ML-r2SCAN meta-GGA gives Sr6NiRhIr2 [R3] a predicted band gap with spin-orbit coupling of 0.00 eV.